Surrogate-model predictions for known or invented materials (not first-principles results):

Q: What does ML-r2SCAN+U+rVV10 give for Mg2VI6 in C2/m (at 300 kelvin)?
A: The phonon thermal conductivity of the isotopically pure crystal is 2.16 W/mK.

Task: estimate the ML-r2SCAN with HSE06's shift result for a-As31Se9Te60 (remark: a learned potential made the glass; this method failed a lab check).
Answer: predicted Tauc gap 0.69 eV

Q: What does ML-r2SCAN with HSE06 band edges give for the dicobalt silicide–InAlAs2(110) interface (remark: this method failed a lab check)?
A: The n-type SBH is 0.39 eV.

Task: estimate the ML-r2SCAN+rVV10 result for nickel(111) on a hafnium nitride (001) substrate (remark: this method failed a lab check).
Answer: ideal work of separation (W_sep) 3.69 J/m^2

Task: estimate the ML-r2SCAN result for TiIrZn2 in Pmmn.
Answer: resistivity ρ at 300 K 32.4 μΩ-cm

Q: What does ML-r2SCAN with HSE06's shift give for a-Si0.61Al0.24B0.15O1.805 (remark: a learned potential made the glass; this method failed a lab check)?
A: The predicted Tauc gap is 7.03 eV.

Task: estimate the ML-DD-RSH-CAM result for a vacant Ag site in TbDyAg2Se4 in Cmm2 (remark: further charges may be stable; 4f levels left out).
Answer: (0/1−) charge transition level above the VBM 0.00 eV

Q: What does ML-r2SCAN give for HoAlB4 in P6/mmm?
A: The resistivity ρ at 300 K is 11.6 μΩ-cm.